Surrogate-model predictions

compound, theory, remark, work of separation [J/m²]
Pt2Ge3(100) grown on Pb3O4(110), ML-r2SCAN+rVV10, this method failed a lab check: work of separation, 1.42
CdCl2(0001) grown on Lu2Si2O7(010), ML-r2SCAN+rVV10, -, 0.42
Tl(0001) on LiTaO3(11−20) (lithium niobate structure), ML-r2SCAN+rVV10, this method failed a lab check: a work of adhesion's change between two substrates, 0.47
film of Ce(111) on Ti-terminated Ti3SiC2(0001) (312 MAX type), ML-r2SCAN+rVV10, "this method has passed no lab check, and failed one on pairs that react", 2.9
La(001) on Al2O3(0001) (corundum structure), ML-r2SCAN+rVV10, this method failed a lab check: a work of adhesion's change between two substrates, 1.79
P-6m2 WN(0001) on P63/mmc Er(10-11), ML-r2SCAN+rVV10, -, 5.53
P63/mmc Nd(0001) on R-3m Bi(0001), ML-r2SCAN+rVV10, -, 1.62
film of V(110) on TiSi-terminated Ti5Si3(10−11) (Mn5Si3 type), ML-r2SCAN+rVV10, "this method has passed no lab check, and failed one on pairs that react", 3.94
NiSi2(111) grown on Nb3Pt(111), ML-r2SCAN+rVV10, -, 4.26
P63mc CdS(0001)B on P-3m1 La2O2S(0001), ML-r2SCAN+rVV10, -, 0.78
Pm-3m TmIn3(100) on Pm-3m Ti3AlN(100), ML-r2SCAN+rVV10, -, 2.5
film of Ni(001) on In2O3(11−20) (corundum structure), ML-r2SCAN+rVV10, this method failed a lab check: a work of adhesion's change between two substrates, 2.09
PtTe2(0001) grown on Pd(110), ML-r2SCAN+rVV10, -, 2.11
Rh2P(110) grown on Bi3Se4(0001), ML-r2SCAN+rVV10, -, 1.3
Sr2PdO3(001) grown on SrMg2As2(0001), ML-r2SCAN+rVV10, -, 1.18
SrPd2(100) grown on VIr3(100), ML-r2SCAN+rVV10, -, 3.93